Estimated by a model fitted to DFT

Compound	Functional	Ideal work of separation (W_sep) [J/m²]
Hf (10-11)/Fe3O4 (110)	surrogate r2SCAN+rVV10	3.67